{"formula": "SrPdZn3", "sg": "Cmcm", "xc": "ML-DFT (r2SCAN)", "interband part of Im ε(ω) at a photon energy of 5 eV": 3.92}
{"formula": "Li10Bi4Te3", "sg": "P-1", "xc": "ML-r²SCAN+rVV10", "interband part of Im ε(ω) at a photon energy of 5 eV": 7.86}
{"formula": "Ti₃Zn₂Al₂", "sg": "I4/mmm", "xc": "ML-DFT (r2SCAN)", "interband part of Im ε(ω) at a photon energy of 5 eV": 10.6}
{"formula": "La3ScTe4", "sg": "Cmmm", "xc": "ML-r²SCAN+rVV10", "interband part of Im ε(ω) at a photon energy of 5 eV": 9.5}
{"formula": "Sr₂TlBi₇TeRh₃", "sg": "Pc", "xc": "ML-r²SCAN+rVV10", "interband part of Im ε(ω) at a photon energy of 5 eV": 7.29}
{"formula": "LaTbZrAl", "sg": "F4̄3m", "xc": "ML-DFT (r2SCAN)", "interband part of Im ε(ω) at a photon energy of 5 eV": 5.80}
{"formula": "BaAg₁₀Si₂", "sg": "Fmmm", "xc": "ML-DFT (r2SCAN)", "interband part of Im ε(ω) at a photon energy of 5 eV": 4.61}
{"formula": "Ag₃Zn", "sg": "Imm2", "xc": "ML-DFT (r2SCAN)", "interband part of Im ε(ω) at a photon energy of 5 eV": 3.61}
{"formula": "Pt₆AuGe₂", "sg": "P6̄2m", "xc": "ML-DFT (r2SCAN)", "interband part of Im ε(ω) at a photon energy of 5 eV": 7.78}
{"formula": "HfRh₂Pt₆", "sg": "P3̄1m", "xc": "ML-DFT (r2SCAN)", "interband part of Im ε(ω) at a photon energy of 5 eV": 7.32}
{"formula": "Gd₂MgRh₃P₄", "sg": "P4̄m2", "xc": "ML-DFT (r2SCAN)", "interband part of Im ε(ω) at a photon energy of 5 eV": 8.46}
{"formula": "Co₃Pd₄Ge₂Si₂", "sg": "Immm", "xc": "ML-DFT (r2SCAN)", "interband part of Im ε(ω) at a photon energy of 5 eV": 8.7}
{"formula": "SrRhZnGa", "sg": "F-43m", "xc": "ML-DFT (r2SCAN)", "interband part of Im ε(ω) at a photon energy of 5 eV": 4.14}
{"formula": "Pr₈Zr₃TaCN₇", "sg": "P2/m", "xc": "ML-DFT (r2SCAN)", "interband part of Im ε(ω) at a photon energy of 5 eV": 6.66}
{"formula": "Y₄PdS₃", "sg": "Cmmm", "xc": "ML-DFT (r2SCAN)", "interband part of Im ε(ω) at a photon energy of 5 eV": 4.95}
{"formula": "Yb3Gd3Ga6Pt4", "sg": "Cmcm", "xc": "ML-DFT (r2SCAN)", "interband part of Im ε(ω) at a photon energy of 5 eV": 7.80}